ML estimates for known or invented materials (not calculations):

formula & symmetry & method & interband ε2 (1 eV) \\
\hline
Cu$_{3}$Pt$_{4}$Ni$_{2}$ & P3m1, trigonal & ML-r2SCAN & 42.2 \\